Rough figures, taken from calculations and perturbed at random

{"formula": "4H-SiC", "sg": "P63mc", "case": "O_C-H_i complex", "xc": "approximate HSE06", "thermodynamic charge transition level (+3/+1) from the valence band [eV]": 0.87}